This document contains no calculations or measurements, only machine-learned estimates of what each named method would give. Some random noise has been added.

In the case of Nb on the Ge sublattice adjacent to one Ru atom in an interstitial position in germanium, the pairing energy (isolated neutral defects minus neutral pair, positive if bound) from ML-HSE06 is 1.84 eV.
With exchange and correlation described by ML-r2SCAN+rVV10, the relaxed adhesion energy (work per area to split the interface, minimized over which surface keeps the impurity) for Rh(001)/fluorite-type ThO2(111) with 7.4e14 atoms/cm² of B between film and substrate (remark: this method failed a lab check: a work of adhesion's change between two substrates) is 1.66 J/m².
For the minimum segregation energy (interface minus semiconductor interior, at the most favourable site) for Be at a site normally held by Si located at the Si(001)/ScP (relaxed from COD 2310238) boundary (remark: an idealized interface), the ML-r2SCAN value is about -1.8 eV.
For a pair of adjacent defects in monoclinic HfO2 comprising W on the Hf sublattice and Te substituting for O, the ML-HSE06 binding energy (separated minus paired, all defects neutral) is about 1.06 eV.
For the binding energy (drop in energy from two distant neutral defects to one neutral pair) of a substitutional Li atom and substitutional Mo on neighbouring sites in Si (Fd-3m), ML-HSE06 yields about 2.2 eV.
ML-r2SCAN interfacial segregation energy for one Mn atom in an interstitial position at the Si(001) face beneath a layer of TaGe2 (remark: an idealized interface): -2.3 eV.
In this work, the energy of segregation (dopant at the optimal interface site minus dopant in the semiconductor) for a single Sc interstitial placed at the Gd-on-Si(001) interface (remark: an idealized interface) at the ML-r2SCAN level is -0.94 eV.
Turning to the Au_i defect at the plane of contact between ZrVSi and SiGe(001) (remark: an idealized interface), the ML-r2SCAN bulk-to-interface transfer energy (dopant energy at the best interface site minus that in the semiconductor) amounts to about -1.25 eV.
With the ML-r2SCAN functional, the segregation energy (energy change on moving the dopant from inside the semiconductor to its most stable interface site) for the Bi-on-Si substitution at the interface of Li on SiGe(110) (remark: an idealized interface) works out to -1.27 eV.
